Estimated by a model fitted to DFT

diamond-cubic Ge (Fd-3m), Br at a site normally held by Ge and Al substituting for Ge side by side; ML-HSE06; fixed-charge binding energy for Al_Ge(-1) + Br_Ge(+2) → Al_Ge–Br_Ge(+1) 1.17 eV
monoclinic HfO2 (P21/c), Mn interstitial immediately neighbouring F occupying one O site; ML-HSE06 (remark: shallow levels aren't counted); transition level above valence band (0/-1) 5.37 eV
diamond cubic Si (Fd-3m), Sb on Si's site next to interstitial Cu; surrogate HSE06; energy lowering upon pairing, Sb_Si(+1) + Cu_i(0) → Sb_Si–Cu_i(+1) 0 eV
4H-SiC (P63mc), Cl on C's site next to Hf on C's site; ML-estimated HSE06 (remark: shallow levels aren't counted); +3/+2 level relative to the VBM 1.81 eV